Output of a DFT surrogate for real and hypothetical materials

Rb$_4$La$_3$CeO$_8$ (R-3m) by ML-r2SCAN+U -> energy of the next same-spin conduction band above the lowest conduction band 0.10 eV
C$_4$H$_6$CuN$_8$ (P2$_1$/c) by ML-r2SCAN+rVV10 -> energy of the next same-spin conduction band above the lowest conduction band 0.00 eV
NaMn$_2$ScO$_4$ (R-3m) by ML-r2SCAN+U -> energy of the next same-spin conduction band above the lowest conduction band 0.34 eV
YMn3Cr4O12 (Im-3, no. 204) by ML-r2SCAN+U -> energy of the next same-spin conduction band above the lowest conduction band 0.00 eV
AgNiPO$_4$ (P2$_1$/c) by ML-r²SCAN -> energy of the next same-spin conduction band above the lowest conduction band 0.51 eV
LaMg$_3$Cr$_7$Cu$_{18}$O$_{36}$ (C2/m) by ML-r2SCAN+U -> energy of the next same-spin conduction band above the lowest conduction band 0.02 eV
Ge$_3$ScUS$_6$ (R-3c) by ML-r2SCAN+rVV10 -> energy of the next same-spin conduction band above the lowest conduction band 0.00 eV
MoSnO(PO$_4$) (P2$_1$) by ML-r2SCAN+U -> energy of the next same-spin conduction band above the lowest conduction band 0.05 eV
Ba$_3$Sr$_5$Mo$_8$O$_{24}$ (R-3m) by ML-r2SCAN+U -> energy of the next same-spin conduction band above the lowest conduction band 0.02 eV
Fe$_7$Sb$_{10}$O$_{18}$F$_8$ (P-1) by ML-r2SCAN+U+rVV10 -> energy of the next same-spin conduction band above the lowest conduction band 0.18 eV
GdGaO$_3$ (Pnma) by ML-r²SCAN -> energy of the next same-spin conduction band above the lowest conduction band 0.45 eV
Ca$_2$MnBiO$_6$ (P2$_1$/c) by ML-r2SCAN+U -> energy of the next same-spin conduction band above the lowest conduction band 0.26 eV